Estimated by a model fitted to DFT

estimated r2SCAN+rVV10 run on In(110) [I4/mmm] on SrZnO2(001) [Pnma] (remark: this method failed a lab check: work of separation) finished: work of separation = 1.04 J/m^2
estimated r2SCAN+rVV10 run on Zr3AlN(001) [Cmcm] on BaAg2(011) [Imma] finished: work of separation = 1.76 J/m^2
estimated r2SCAN+rVV10 run on P-6m2 ZrTe(10-10) on P63/mmc Re(10-10) finished: work of separation = 1.96 J/m^2
estimated r2SCAN+rVV10 run on Im-3m Na(110) on Fd-3m Si(100) (remark: this method failed a lab check: work of separation) finished: work of separation = 1.5 J/m^2
estimated r2SCAN+rVV10 run on TiSe(10-10) [P6_3/mmc] on PtAl(100) [P2_13] finished: work of separation = 1.28 J/m^2
estimated r2SCAN+rVV10 run on NiS(11-20) [R3m] on Hf2Si(101) [I4/mcm] finished: work of separation = 3.04 J/m^2
estimated r2SCAN+rVV10 run on CaF2(111) [Fm-3m] on ThCu2P2(0001) [P-3m1] finished: work of separation = 0.88 J/m^2
estimated r2SCAN+rVV10 run on F-43m AlP(111)B on R-3m Bi2Te3(0001) finished: work of separation = 0.25 J/m^2
estimated r2SCAN+rVV10 run on Ta5Si3(110) [I4/mcm] on FeRh(110) [Pm-3m] finished: work of separation = 4.22 J/m^2
estimated r2SCAN+rVV10 run on ZrSi2(001) [Cmcm] on NaMgF3(001) [Pnma] (remark: this method failed a lab check: work of separation) finished: work of separation = 0.55 J/m^2
estimated r2SCAN+rVV10 run on YCo5(10-10) [P6/mmm] on Pd3Sn(111) [Pm-3m] finished: work of separation = 3.04 J/m^2
estimated r2SCAN+rVV10 run on Pnma SrRuO3(010) on I-4 Cu2ZnSnSe4(100) (remark: this method failed a lab check: work of separation) finished: work of separation = 1.09 J/m^2
estimated r2SCAN+rVV10 run on HfSi(210) [Pnma] on YSi2(10-11) [P6/mmm] finished: work of separation = 1.82 J/m^2
estimated r2SCAN+rVV10 run on Fm-3m PaN(111) on P63mc PbI2(0001) [4H polytype] (remark: this method failed a lab check: work of separation) finished: work of separation = 1.06 J/m^2
estimated r2SCAN+rVV10 run on Ta3B2(111) [P4/mbm] on CaIn2P2(0001) [P6_3/mmc] (remark: this method failed a lab check: work of separation) finished: work of separation = 2.66 J/m^2
estimated r2SCAN+rVV10 run on Cu3Au(111)/LiGaO2(010) stack (remark: this method failed a lab check: a work of adhesion's change between two substrates) finished: work of separation = 1.07 J/m^2
estimated r2SCAN+rVV10 run on ZrB2(10-11) [P6/mmm] on Ta2Ni(110) [I4/mcm] finished: work of separation = 4.95 J/m^2
estimated r2SCAN+rVV10 run on LaCuO3(10-14) [R-3c] on BaSiN2(010) [Cmce] (remark: this method failed a lab check: work of separation) finished: work of separation = 1.21 J/m^2
estimated r2SCAN+rVV10 run on CrBr3(0001) [R-3] on CdSe(110) [F-43m] finished: work of separation = 0.2 J/m^2
estimated r2SCAN+rVV10 run on Pm-3m NdHg(100) on P63/mmc Ru(0001) finished: work of separation = 3.54 J/m^2
estimated r2SCAN+rVV10 run on NdMg2(100) [Fd-3m] on WN(10-12) [P-6m2] finished: work of separation = 3.26 J/m^2
estimated r2SCAN+rVV10 run on Au(111) on NbSi2(0001) (C40 structure) (remark: this method has passed no lab check, and failed one on pairs that react) finished: work of separation = 2.68 J/m^2
estimated r2SCAN+rVV10 run on Zr2InN(0001) [P6_3/mmc] on ScB2(0001) [P6/mmm] finished: work of separation = 8.32 J/m^2
estimated r2SCAN+rVV10 run on P63/mmc Ti(10-11) on Im-3m V(100) finished: work of separation = 4.39 J/m^2